These calculated values have been blurred a little, so none is exact.

The value we adopt for the approximate HSE highest transition state energy for dopant hopping of N migration by the vacancy mechanism in GaAs (F-43m, zinc-blende, on As's site, paired with a vacancy of As, charge +1) is about 2.70 eV.
In approximate r²SCAN, the highest transition state energy for dopant hopping associated with vacancy-assisted diffusion of substitutional tin on gallium sites in GaN (gallium(III) nitride) (q = -2) is 1.0 eV.
For a system consisting of vacancy-assisted diffusion of substitutional sulfur on oxygen sites in tetragonal stannous oxide (q = +2), the approximate r²SCAN highest transition state energy for dopant hopping is about 0.38 eV.
Property: highest transition state energy for dopant hopping; system: vacancy-assisted diffusion of substitutional beryllium on cadmium sites in CdTe (cadmium(II) telluride) (q = -2) (remark: The lowest form's or the saddle's largest moves, in the smaller cell and then in HSE06, add up to over 0.8 Å, so HSE06's value is less sure); approximate r²SCAN value: 1.18 eV.
[approximate r²SCAN] The highest transition state energy for dopant hopping for vacancy-assisted diffusion of substitutional vanadium on niobium sites in Nb (niobium metal) is about 1.39 eV.
Here the highest transition state energy for dopant hopping for vacancy-assisted diffusion of substitutional copper on zinc sites in zinc-blende ZnS (q = -3) (remark: The guest and the vacancy have formal charges of one sign, so they may repel, and be kept together only by the definition) is given by approximate r²SCAN as about 1.00 eV.
The highest transition state energy for dopant hopping that approximate r²SCAN assigns to Sn migration by the vacancy mechanism in Ni (Fm-3m, fcc, on Ni's site, paired with a vacancy of Ni) is about 0.62 eV.
Density functional theory with approximate r²SCAN puts the highest transition state energy for dopant hopping for Be migration by the vacancy mechanism in AlN (P63mc, wurtzite, on Al's site, paired with a vacancy of Al, charge -4) (remark: The guest and the vacancy have formal charges of one sign, so they may repel, and be kept together only by the definition) at about 1.94 eV.
The predicted highest transition state energy for dopant hopping for Nb migration by the vacancy mechanism in Rh (Fm-3m, fcc, on Rh's site, paired with a vacancy of Rh), using approximate r²SCAN, is about 1.36 eV.
As for vacancy-assisted diffusion of substitutional silicon on yttrium sites in rhombohedral yttrium oxide fluoride (q = -2), the highest transition state energy for dopant hopping with approximate r²SCAN comes out at 2.00 eV.
Using approximate r²SCAN, we find that the highest transition state energy for dopant hopping for vacancy-assisted diffusion of substitutional chromium on titanium sites in C54 titanium disilicide is 3.87 eV.
Entry for vacancy-assisted diffusion of substitutional vanadium on iridium sites in Ir (iridium): approximate r²SCAN highest transition state energy for dopant hopping = 1.9 eV.
Entry for Sn migration by the vacancy mechanism in Ir (Fm-3m, fcc, on Ir's site, paired with a vacancy of Ir): approximate r²SCAN highest transition state energy for dopant hopping = 0.94 eV.
The approximate r²SCAN number for the highest transition state energy for dopant hopping of Si migration by the vacancy mechanism in Al (Fm-3m, fcc, on Al's site, paired with a vacancy of Al) is 0.8 eV.
For vacancy-assisted diffusion of substitutional molybdenum on tungsten sites in W (wolfram), approximate r²SCAN gives the highest transition state energy for dopant hopping as about 2.1 eV.
The highest transition state energy for dopant hopping for vacancy-assisted diffusion of substitutional scandium on calcium sites in fluorite-type calcium difluoride (q = -1), according to approximate HSE, is 2.41 eV.
